Calculated results with some random noise added

| formula | symmetry | system | theory | remark | result |
|---|---|---|---|---|---|
| β-Si3N4 | - | Hf at a site normally held by Si with the B_Si substitutional defect as its nearest neighbour | approximate HSE06 | some electrons of B_Si–Hf_Si(-2) may be the host's own; some electrons of B_Si–Hf_Si(-3) may be the host's own | energy of the -2/-3 transition above the valence band top 4.91 eV |
| monoclinic HfO2 | - | C_O-Ca_Hf pair | approximate HSE06 | the host may rearrange around C_O–Ca_Hf(+1) | transition level below conduction band (+2/+1) 2.79 eV |
| GaP | F-43m | Hf on the Ga site paired with a Ga vacancy with charge -2, zinc-blende | approximate r2SCAN | - | activation energy for migration (in all three dimensions) 1.98 eV |
| diamond | - | Be substituting for C with the N-on-C substitution as its nearest neighbour | approximate HSE06 | - | reaction energy gain for Be_C(-1) + N_C(+1) → Be_C–N_C(0) 3.34 eV |
| wurtzite AlN | P63mc | substitutional C on the N site next to the Zn_Al substitutional defect | approximate HSE06 | C_N–Zn_Al(+4) can rearrange into a lower defect; C_N–Zn_Al(+4) may not be converged; C_N(+4) may not be converged | energy lowering upon pairing, C_N(+4) + Zn_Al(0) → C_N–Zn_Al(+4) 3.48 eV |
| monoclinic ZrO2 | - | Mg_Zr-Ti_Zr complex | approximate HSE06 | the host may rearrange around Mg_Zr–Ti_Zr(+1) | energy of the +1/0 transition above the valence band top 0.39 eV |
| α-quartz SiO2 | - | complex of a hafnium atom occupying a silicon site and nitrogen at an oxygen site | approximate HSE06 | - | defect-pair binding energy for Hf_Si(0) + N_O(+1) → Hf_Si–N_O(+1) 0.21 eV |
| diamond cubic Si | Fd-3m | S_Si-Ni_i pair | approximate HSE06 | - | binding energy (attraction positive) for S_Si(0) + Ni_i(0) → S_Si–Ni_i(0) 0.55 eV |
| zinc-blende InP | - | Sn_In-V_In complex | approximate HSE06 | Sn_In–v_In can rearrange into a lower defect; v_In can rearrange into a lower defect | fixed-charge binding energy (q = -1) 0.28 eV |
| Cu2O | Pn-3m | N_O-V_O complex | approximate HSE06 | - | binding energy associated with N_O(0) + v_O(0) → N_O–v_O(0) -0.07 eV |
| 4H-SiC | - | vacancy on the Si sublattice adjacent to a vacant Si site | approximate HSE06 | v_Si–v_Si(-3) can rearrange into a lower defect; the host may rearrange around v_Si–v_Si(-3); v_Si–v_Si(-4) can rearrange into a lower defect; v_Si–v_Si(-4) may not be converged | position of the -3/-4 level above the VBM 3.34 eV |
| bulk hexagonal BN | - | substitutional C on the N sublattice beside substitutional B on the N sublattice | approximate HSE06 | B_N–C_N(-3) may not be converged | E(-2/-3) − E_VBM 5.34 eV |